Compound	Functional	Remark	Energy of formation [eV atom⁻¹]
amorphous Co61Ca25Ti14 oxide	ML-r2SCAN+rVV10	a learned potential made the glass	-2.32
amorphous hafnium aluminum oxynitride (Hf0.87Al0.13O0.495N0.96)	ML-r2SCAN+rVV10	a learned potential made the glass	-2.34
amorphous Fe0.7Ta0.17Ba0.13	ML-r2SCAN	a learned potential made the glass	0.23
glassy 92.5SiO$_{2}$-7.5La$_{2}$O$_{3}$ (mol%)	ML-r2SCAN+rVV10	a learned potential made the glass	-3.08
amorphous Co0.72Ti0.22Mo0.06	ML-r2SCAN	a learned potential made the glass	-0.02
amorphous Co75Si19Cr6	ML-r2SCAN	a learned potential made the glass	-0.03
amorphous Si0.84Pb0.16O1.84	ML-r2SCAN+rVV10	a learned potential made the glass	-2.79
amorphous Ti0.69B0.18N0.1H0.03 (2.781 g/cc)	ML-r2SCAN+rVV10	a learned potential made the glass	-0.30
amorphous zirconium aluminum hafnium yttrium oxynitride (Zr0.38Al0.27Hf0.18Y0.17O0.799N0.654)	ML-r2SCAN+rVV10	a learned potential made the glass	-2.66
amorphous Si88Y12 oxynitride with 39% N	ML-r2SCAN+rVV10	a learned potential made the glass	-2.24
amorphous C0.52Si0.37O0.11 (2.878 g/cc)	ML-r2SCAN+rVV10	a learned potential made the glass	-0.11
amorphous Al60Si40 oxide	ML-r2SCAN+rVV10	a learned potential made the glass	-3.08